These calculated values have been blurred a little, so none is exact.

Checked the approximate r2SCAN+rVV10 interface separation energy for InGaN2(100) [wurtzite (11-20)] on CuAlS2(101) and got about 1.9 J/m^2.
Approximate r2SCAN with HSE06 band edges | an Au5Sn/InGaP2(001) Schottky contact (remark: this method failed its lab check) | ΦBn | about 0.64 eV
If approximate HSE06 is used for vacancy-mediated B diffusion on the C sublattice in 3C-SiC (1+ charge state), the resulting migration barrier in all three dimensions is 5.76 eV.
In the case of F on O's site next to Sn on Ga's site in InGaZnO4 (P2/m, an ordered alloy), the lowest energy found at a separation of 3.94 Å relative to the nearest-neighbor pair (charge state +2) from approximate r2SCAN is -0.5 eV.
We consider the junction between InAs and In0.5625Al0.4375As0.75Sb0.25, coherently strained to (001)-oriented GaSb, for which the approximate HSE06 with spin–orbit coupling conduction-band edge of the second layer above that of the first layer is about 0.49 eV.
Next is interstitial Cu at the In0.5Ga0.5As/InP(001) interface (areal density 0.72 × 10¹⁴ cm⁻²), where approximate r2SCAN puts the interface segregation energy with respect to a bulk-like site in In0.5Ga0.5As at -0.04 eV.
The approximate r2SCAN with HSE06 band edges prediction for the ΦBp of MoRh3 on 6H-SiC(0001) (remark: this method failed its lab check) is about 0.5 eV.
The value we adopt for the approximate r2SCAN energy change on moving the impurity from bulk germanium to the interface of Be in place of Ge or Si at the interface of Ge on Si(111) (1.95×10¹⁴ per cm²) is 0.12 eV.
The Ec − ε(+/0) for H in an interstitial position next to H in an interstitial position in cuprite Cu2O, according to approximate HSE06, is 2.05 eV.
Our approximate HSE06 with spin–orbit coupling estimate of the E_seg relative to the bulk for Se-doped a-Mo0.33Si0.67/Si contact sample 1 (dopant on Si site 1, layer 1, coordination: 1 Mo + 4 Si) is about -1.57 eV.
